# Predictions of a model fitted to DFT for possibly hypothetical materials (not simulated directly)

ScZn2Mg2 (space group Cmmm, #65) was studied in ML-r2SCAN, where its imaginary part of the interband dielectric function at 1 eV equals 40.5. BaLa2SnO (space group P-62m) was studied in ML-r2SCAN+rVV10, where its imaginary part of the interband dielectric function at 1 eV equals 16.2. Fe7Nb2Hf4 (space group R-3m, #166) was studied in ML-r2SCAN, where its imaginary part of the interband dielectric function at 1 eV equals 44.0. Au2TaZrGe4 (space group P4mm, #99) was studied in ML-r2SCAN, where its imaginary part of the interband dielectric function at 1 eV equals 41.0. Within ML-r2SCAN, Ag4La3Sr (space group P4/mmm, #123) is found to have an imaginary part of the interband dielectric function at 1 eV of 19.0. Within ML-r2SCAN, Au14Ga6InZn3Ca2 (space group Cm, #8) is found to have an imaginary part of the interband dielectric function at 1 eV of 57. TiRu5Sc6 (space group Immm, #71) was studied in ML-r2SCAN, where its imaginary part of the interband dielectric function at 1 eV equals 32.8. Within ML-r2SCAN, CoMgLa2Sr (space group P-3m1, #164) is found to have an imaginary part of the interband dielectric function at 1 eV of 32.0. Within ML-r2SCAN, HfPt5Ge (space group P4/mmm) is found to have an imaginary part of the interband dielectric function at 1 eV of 14.5. Within ML-r2SCAN, Cu5Zr2Sc (space group I4/mmm, #139) is found to have an imaginary part of the interband dielectric function at 1 eV of 35.6. Pd4LaCa (space group F-43m, #216) was studied in ML-r2SCAN, where its imaginary part of the interband dielectric function at 1 eV equals 35.0. Rh4SiP (space group R-3m, #166) was studied in ML-r2SCAN, where its imaginary part of the interband dielectric function at 1 eV equals 15.1. LaYbIn2 (space group Cmcm) was studied in ML-r2SCAN, where its imaginary part of the interband dielectric function at 1 eV equals 33.7. Mg3Zn4Bi2 (space group C2/m) was studied in ML-r2SCAN, where its imaginary part of the interband dielectric function at 1 eV equals 33.1. Bi2Sn3 (space group Immm, #71) was studied in ML-r2SCAN+rVV10, where its imaginary part of the interband dielectric function at 1 eV equals 60. Al3Ag8La3 (space group I4_1/a, #88) was studied in ML-r2SCAN, where its imaginary part of the interband dielectric function at 1 eV equals 41.5. Within ML-r2SCAN, Rh5Ag7 (space group C2/m) is found to have an imaginary part of the interband dielectric function at 1 eV of 57. PtSr2Sb (space group P2_1/m, #11) was studied in ML-r2SCAN, where its imaginary part of the interband dielectric function at 1 eV equals 6.1. BaCu4Si (space group P-6m2) was studied in ML-r2SCAN, where its imaginary part of the interband dielectric function at 1 eV equals 31.2. In3Ga2Ba5Ge (space group P-6m2, #187) was studied in ML-r2SCAN, where its imaginary part of the interband dielectric function at 1 eV equals 23.8. Within ML-r2SCAN, ordered HfGe1.5Si0.5 (space group C222_1, #20) is found to have an imaginary part of the interband dielectric function at 1 eV of 25.4. Ni4Pd2Ca2P (space group I4/mmm, #139) was studied in ML-r2SCAN, where its imaginary part of the interband dielectric function at 1 eV equals 33.7. Te2In8Al (space group P4/mmm, #123) was studied in ML-r2SCAN, where its imaginary part of the interband dielectric function at 1 eV equals 64. Ga2Mg3Sr (space group Immm, #71) was studied in ML-r2SCAN, where its imaginary part of the interband dielectric function at 1 eV equals 21.4. Ir2NiV6Mg3 (space group Fm-3m, #225) was studied in ML-r2SCAN, where its imaginary part of the interband dielectric function at 1 eV equals 48.5. Within ML-r2SCAN, W2RuCo3FeCr3 (space group P4/mmm, #123) is found to have an imaginary part of the interband dielectric function at 1 eV of 48.4. Hf7BiSb2C2 (space group I4/mmm) was studied in ML-r2SCAN+rVV10, where its imaginary part of the interband dielectric function at 1 eV equals 30.3. Within ML-r2SCAN, PbSn7La8Ca16 (space group P4_2/m, #84) is found to have an imaginary part of the interband dielectric function at 1 eV of 20.4. Within ML-r2SCAN, In2CoPt9 (space group P4/mmm, #123) is found to have an imaginary part of the interband dielectric function at 1 eV of 46.2. Within ML-r2SCAN, Nb4Sc2GeC4 (space group I4/mmm, #139) is found to have an imaginary part of the interband dielectric function at 1 eV of 31.7. Al9Mn2Ca (space group P6/mmm, #191) was studied in ML-r2SCAN, where its imaginary part of the interband dielectric function at 1 eV equals 27.7. Within ML-r2SCAN, AgSi6Sb4 (space group P-6m2, #187) is found to have an imaginary part of the interband dielectric function at 1 eV of 14.8.